Machine-learning estimates, not calculations

compound; case; functional; binding energy (Fermi level at the host's own trapped hole's level) [eV]
monoclinic ZrO2; Ca substituting for Zr directly beside the Hf-on-Zr substitution; ML-HSE06; 0.02